These calculated values have been blurred a little, so none is exact

Task: estimate the approximate HSE06 result for substitutional Ba on the Hf site as a nearest neighbour of an extra H atom between lattice sites in monoclinic HfO2 (remark: the host may rearrange around Ba_Hf–H_i(+1); the host may rearrange around Ba_Hf(0)).
Answer: energy lowering upon pairing, Ba_Hf(0) + H_i(+1) → Ba_Hf–H_i(+1) 0.34 eV

Task: estimate the approximate HSE06 result for the Al_Zn-Li_Zn pair in InGaZnO4 in P2/m (an ordered alloy).
Answer: binding energy (positive if they attract) (Al_Zn(+1) + Li_Zn(0) → Al_Zn–Li_Zn(+1)) 0.35 eV

Task: estimate the approximate HSE06 result for migration of interstitial Li in Si in Fd-3m (diamond-cubic, charge +1).
Answer: hopping barrier for long-range diffusion (in all three dimensions) 0.77 eV

Q: What does approximate HSE06 give for a complex of Ti at a Hf site and a V_Hf vacancy in HfSiO4 in I41/amd (remark: Ti_Hf–v_Hf(-5) may not be converged; v_Hf(-4) may not be converged)?
A: The pair binding energy (Ti_Hf(-1) + v_Hf(-4) → Ti_Hf–v_Hf(-5)) is -1.08 eV.

Q: What does approximate HSE06 give for substitutional Be on the Al site with Te occupying one As site as its nearest neighbour in zinc-blende AlAs?
A: The complex binding energy, Be_Al(-1) + Te_As(+1) → Be_Al–Te_As(0) is 0.65 eV.

Task: estimate the approximate HSE06 result for Mg at a site normally held by Zr paired with Mg on the Zr sublattice at nearest-neighbour distance in monoclinic ZrO2.
Answer: -2/-4 ionization level above the VBM 2.11 eV

Task: estimate the approximate HSE06 result for a nearest-neighbor pair of a H_i interstitial and C on the Ge site in diamond-cubic Ge.
Answer: pair binding energy for a Fermi level at mid-gap 1.18 eV

Q: What does approximate HSE06 give for La on the Al sublattice next to Cl occupying one O site in sapphire (Al2O3)?
A: The charge-conserving binding energy for Cl_O(+1) + La_Al(+1) → Cl_O–La_Al(+2) is 0.89 eV.

Task: estimate the approximate HSE06 result for the B_C-Be_Si complex in 4H-SiC (remark: B_C–Be_Si(+2) can rearrange into a lower defect; B_C–Be_Si(+2) has rearranged away from the named sites; B_C–Be_Si can rearrange into a lower defect).
Answer: transition level above valence band (+2/-1) 0.64 eV

Task: estimate the approximate HSE06 result for N on the O site beside Al replacing a Ti atom in anatase TiO2 in I41/amd.
Answer: binding energy (positive if they attract) (Al_Ti(-1) + N_O(+5) → Al_Ti–N_O(+4)) 0.96 eV

Task: estimate the approximate HSE06 result for lanthanum replacing a zirconium atom paired with a H_i interstitial in Hf0.5Zr0.5O2 in hafnia's polar orthorhombic form, with Hf and Zr in alternate (001) planes.
Answer: 0/-2 level below the conduction band minimum 2.01 eV

Q: What does approximate r2SCAN give for Au(Mo) diffusing via V(Mo) in Mo (bcc)?
A: The energy barrier for diffusion (excluding formation) (in all three dimensions) is 1.45 eV.